# Approximate values from a learned model for real and hypothetical materials (not first-principles results)

ML-r²SCAN+rVV10 with HSE06 band edges gives Fm-3m AcH2(111) on Fm-3m SrO(100) (remark: this method failed a lab check) a barrier height ΦBn of 0.88 eV. ML-r²SCAN+rVV10 with HSE06 band edges predicts that Fm-3m Cu(100) on Cmcm Gd3NbO7(100) (remark: this method failed a lab check; 4f levels left out) has a barrier height ΦBn of 1.28 eV. ML-r²SCAN+rVV10 with HSE06 band edges gives the PdAs2 (110)/SrTiO3 (100) interface (remark: this method failed a lab check) a barrier height ΦBn of 0.51 eV. ML-r²SCAN+rVV10 with HSE06 band edges predicts that Fm-3m ZrC(100) on Fm-3m CaF2(110) (remark: this method failed a lab check) has a barrier height ΦBn of 3.15 eV. ML-r²SCAN+rVV10 with HSE06 band edges gives the Hf3AlN (001)/Ba2SnO4 (001) interface (remark: this method failed a lab check) a barrier height ΦBn of 0.17 eV. ML-r²SCAN+rVV10 with HSE06 band edges gives the Re (0001)/cubic GaN (110) interface, fit 2 (remark: this method failed a lab check) a barrier height ΦBn of 0.74 eV. ML-r²SCAN+rVV10 with HSE06 band edges gives Pm-3m SrMg(100) on P6322 SrTa4O11(11-20) (remark: this method failed a lab check) a barrier height ΦBn of 0.48 eV. ML-r²SCAN+rVV10 with HSE06 band edges predicts that the Nb3B4 (011)/Si3Ge (110) [diamond structure (100)] interface (remark: this method failed a lab check) has a barrier height ΦBn of 0.42 eV. ML-r²SCAN+rVV10 with HSE06 band edges predicts that the MgAg (100)/hexagonal CdS (11-20) interface (remark: this method failed a lab check) has a barrier height ΦBn of 0.08 eV. ML-r²SCAN+rVV10 with HSE06 band edges predicts that P6/mmm MgB2(10-11) on I-42m Ag2BaGeS4(100) (remark: this method failed a lab check) has a barrier height ΦBn of 0.87 eV. ML-r²SCAN+rVV10 with HSE06 band edges gives the Ir (111)/CdGeAs2 (101) interface (remark: this method failed a lab check) a barrier height ΦBn of 0.21 eV. ML-r²SCAN+rVV10 with HSE06 band edges gives the IrSi (101)/Li3P (0001) interface (remark: this method failed a lab check) a barrier height ΦBn of 0.18 eV. ML-r²SCAN+rVV10 with HSE06 band edges predicts that the ThP (100)/Ge4As2Te7 (0001) interface (remark: this method failed a lab check) has a barrier height ΦBn of -0.11 eV. ML-r²SCAN+rVV10 with HSE06 band edges predicts that the AuZn (100)/Ca4Sb2O (001) interface (remark: this method failed a lab check) has a barrier height ΦBn of 0.62 eV. ML-r²SCAN+rVV10 with HSE06 band edges predicts that the Au (100)/CaSc2O4 (100) interface (remark: this method failed a lab check) has a barrier height ΦBn of 3.25 eV. ML-r²SCAN+rVV10 with HSE06 band edges predicts that the NbIr (110)/Gd3NbO7 (010) interface (remark: this method failed a lab check; 4f levels left out) has a barrier height ΦBn of 1.20 eV. ML-r²SCAN+rVV10 with HSE06 band edges predicts that the SrGa4 (112)/hexagonal CdSe (10-10) interface (remark: this method failed a lab check) has a barrier height ΦBn of -0.01 eV. ML-r²SCAN+rVV10 with HSE06 band edges gives the Ta5B6 (010)/InAs (100) interface (remark: this method failed a lab check) a barrier height ΦBn of -0.17 eV. ML-r²SCAN+rVV10 with HSE06 band edges predicts that Cmcm V2B3(010) on Pnma Sb2S3(100) (remark: this method failed a lab check) has a barrier height ΦBn of 0.74 eV. ML-r²SCAN+rVV10 with HSE06 band edges predicts that the Nb (110)/InGaN2 (010) [wurtzite (10-10)] interface (remark: this method failed a lab check) has a barrier height ΦBn of -0.14 eV. ML-r²SCAN+rVV10 with HSE06 band edges gives the Ni3P (110)/MgGeAs2 (101) interface, fit 3 (remark: this method failed a lab check) a barrier height ΦBn of 0.96 eV. ML-r²SCAN+rVV10 with HSE06 band edges gives the Ti (10-10)/BaMg2P2 (10-11) interface, fit 2 (remark: this method failed a lab check) a barrier height ΦBn of 0.07 eV. ML-r²SCAN+rVV10 with HSE06 band edges gives the ZrTe5 (021)/MgO (100) interface (remark: this method failed a lab check) a barrier height ΦBn of 4.84 eV. ML-r²SCAN+rVV10 with HSE06 band edges gives the RuAl (100)/cubic GaN (110) interface (remark: this method failed a lab check) a barrier height ΦBn of 1.12 eV.